{"compound": "CaSiP₂", "space_group": "I-42d", "system": "at 300 K", "method": "ML-DFT-r2SCAN", "mode-heat-capacity-weighted average anharmonic linewidth as a percentage of frequency": 2.79}
{"compound": "Sn₃MgSrO₈", "space_group": "P-31m", "system": "at 300 K", "method": "ML-DFT-r2SCAN", "κ_L at 100 nm grain size [W m⁻¹ K⁻¹]": 5.2}
{"compound": "ordered Mg₀.₂₅Hg₀.₇₅Te", "space_group": "P-43m", "system": "Au_{Mg} defect, in the growth that favours it most", "method": "ML-r2SCAN+rVV10 with HSE06 band edges", "remark": "further charges may be stable", "E_form at the VBM (q = 0) [eV]": 0.76}
{"compound": "Ga₉Co₃Tm₂", "space_group": "Cmcm", "method": "ML-DFT-r2SCAN", "volume-specific absorption cross-section σ_abs/V of a small sphere in H₂O (700–1350 nm) [μm²/μm³]": 3.77}
{"compound": "Ra8ScTa3Ru4O24", "space_group": "R-3m", "system": "at 300 K", "method": "ML-DFT-r2SCAN", "phonon frequency below which 90% of the heat is carried [cm-1]": 173}
{"compound": "Ir₃Mo₃Cu₂GaTi₃", "space_group": "P4mm", "method": "ML-DFT-r2SCAN", "predicted band gap with SOC [eV]": 0.00}
{"compound": "GaPd₁₂Sc₃", "space_group": "P4/mmm", "method": "ML-DFT-r2SCAN", "average volume per atom [Å³ per atom]": 15.4}
{"compound": "Ru₂RhO₆", "space_group": "P2₁/c", "method": "ML-DFT-r2SCAN", "average volume per atom [Å³ per atom]": 10.3}